Machine-learning estimates, not calculations

At the ML-r2SCAN+rVV10 level, a Pnma PtSi(101)/P-6m2 LiPd(10-11) junction shows a work per unit area to separate the interface into two free surfaces of 2.6 J/m2.